Calculated results with some random noise added

Within approximate hybrid DFT (HSE06), a complex of Y on the Hf site and a missing O atom in m-hafnium oxide is found to have a transition level above valence band (-1/-2) of 5.94 eV.
Within approximate hybrid DFT (HSE06), a complex of a Pt substitutional and a Sn substitutional in silicon is found to have a binding energy (positive if they attract) (Pt_Si(0) + Sn_Si(0) → Pt_Si–Sn_Si(0)) of 0.63 eV.
Within approximate hybrid DFT (HSE06), a complex of Hf on the Si site and P on the Si site in beta-silicon nitride is found to have a binding energy (positive if they attract) (Hf_Si(0) + P_Si(-1) → Hf_Si–P_Si(-1)) of 1.02 eV.
A vacancy of Hf next to interstitial H in HfZrO4 (Pc) (an ordered alloy) was studied in approximate hybrid DFT (HSE06) (remark: the host may rearrange around v_Hf–H_i(+1); the host may rearrange around v_Hf–H_i(0)), where its transition level above valence band (+1/0) equals 1.33 eV.